{"compound": "amorphous SiO₂/HfO₂ stack with an oxide layer whose cations are 75% cesium and 25% tungsten", "method": "ML-r²SCAN", "remark": "a learned potential made the glass; this method failed a lab check; the HfO2 is largely crystalline", "Vt shift [V]": -1.724}
{"compound": "Mg₂NNb₄Zr", "space_group": "#166", "method": "ML-r²SCAN", "unscreened plasma frequency ωp from the r²SCAN functional [eV]": 3.52}
{"compound": "Cc Cu₂GeSe₃(010) on R-3m Bi₃Se₄(0001)", "method": "ML-r2SCAN+rVV10", "remark": "this method failed a lab check", "ideal work of separation (W_sep) [J/m^2]": 0.37}
{"compound": "amorphous Fe₀.₆₂Mo₀.₁B₀.₂₈", "method": "ML-r²SCAN", "remark": "a learned potential made the glass; the modulus is about 15% above a fully relaxed glass's", "Young's modulus [GPa]": 197}